Surrogate-model predictions for real and hypothetical materials (not calculations).

Within ML-r²SCAN, hexagonal Al3IrTa2 (space group #194) is found to have an incompressibility of 203 GPa.
The (510) surface plane of monoclinic C6TaV5 (space group #12) was studied in ML-RPBE, where its RPBE-calculated adsorption energy E_ads for CO equals -0.80 eV.
Fm-3m SrF2(111)/P4_2/mnm IrO2(110), coincidence cell 2 was studied in ML-r²SCAN+rVV10 (remark: this method failed a lab check), where its work of separation (WoS) equals 1.14 J/m^2.
Within ML-r²SCAN, hexagonal Mg4N7Sc3Sn (space group #189) is found to have an average LTC at 300 K excluding isotope scattering, from r2SCAN Boltzmann transport calculations of 9.9 W/m·K.
Within ML-HSE, hexagonal Cl3Cs15F2O5 (space group #194) is found to have a predicted electronic band gap of 2.41 eV.
monoclinic BrF5Ru2 (space group #8) was studied in ML-r²SCAN, where its incompressibility equals 33.3 GPa.
Within ML-r²SCAN, a-HfO2 with a Ti3Sr overlayer (remark: a learned potential made the glass; this method failed a lab check) is found to have a WF_eff of 3.24 eV.
Within ML-GGA-PBEsol, the (111) surface plane of orthorhombic FeGe4Yb2 (space group #38) is found to have an E_surf of 1.10 J/m^2.
an amorphous SiO2/HfO2 gate stack with 75% Pa–25% Ge oxide dipole layer was studied in ML-r²SCAN (remark: a learned potential made the glass; this method failed a lab check; the HfO2 is largely crystalline), where its ΔVt equals -0.207 V.
The (001) surface plane of monoclinic AlGaPdPt3 (space group #14) was studied in ML-r²SCAN, where its work function φ equals 4.84 eV.
monoclinic Ba2S18Sb4Ti3 (space group #14) was studied in ML-r²SCAN, where its incompressibility equals 27.2 GPa.
A neutral missing N atom (V_N) in tetragonal HfN5SrY3 (space group #129) (nitrogen-rich environment) was studied in ML-r²SCAN, where its E_form equals 2.64 eV.
Within ML-r²SCAN, Sc10TaNb9O40 (space group P2) (remark: without LO-TO splitting) is found to have a highest-frequency Γ mode without LO–TO splitting of 847 1/cm.
The (Ga_In + In_Ga) defect complex in tetragonal ordered In0.5Ga0.5P (space group #115) (charge: 0) was studied in ML-r²SCAN, where its energy cost of swapping two nearby atoms equals -0.14 eV.
Within ML-r²SCAN+rVV10, Fm-3m CaF2(111)/Fddd Ag2SO4(011) (remark: this method failed a lab check) is found to have a work of separation (WoS) of 0.58 J/m^2.
Within ML-r²SCAN+U, the (10-11) surface plane of rhombohedral CoGeLa2S6 (space group #148) (from the bulk band edges) is found to have an ionization potential of 5.62 eV.
the Zn0.6875Cd0.3125S0.75Se0.25/InGaAs (18.75% In) heterojunction on a (001) InP substrate was studied in ML-HSE06 with spin–orbit coupling (remark: this method failed a lab check), where its conduction band offset Ec(In0.1875Ga0.8125As) − Ec(Zn0.6875Cd0.3125S0.75Se0.25) equals -0.33 eV.
P6/mmm HfB2(11-20) on Fm-3m CdF2(110) was studied in ML-r²SCAN+rVV10 with HSE06 band edges (remark: this method failed a lab check), where its n-type Schottky barrier equals 0.22 eV.
Mg5AlGa4Rh3 (space group R3m) was studied in ML-r²SCAN, where its ħω_p equals 4.95 eV.
The (101) surface of Ge2Ag3Ga3 (space group Pnma) was studied in ML-r²SCAN, where its E_surf equals 0.64 J/m^2.
Within ML-r²SCAN+U and HSE06, NpRhF6 (space group P-1) is found to have an εs of 7.1.
Within ML-r²SCAN, a Re3B/Ge(111) Schottky junction is found to have an interfacial energy γ of 1.71 J/m^2.
Within ML-r²SCAN, Pd5Pb (space group P6/mmm) is found to have an incompressibility of 152 GPa.
Within ML-r²SCAN+rVV10, orthorhombic Ce15N4P6Se5 (space group #65) is found to have a shear modulus μ of 46.6 GPa.